{"compound": "P-43m Cu3TaS4(110) covered by Pmmn Ag3Sn(100)", "method": "ML-r2SCAN+rVV10", "smallest cross-interface atomic separation [angstrom]": 2.51}
{"compound": "Pm-3m YMg(100) covered by Fm-3m NaI(100)", "method": "ML-r2SCAN+rVV10", "smallest cross-interface atomic separation [angstrom]": 3.17}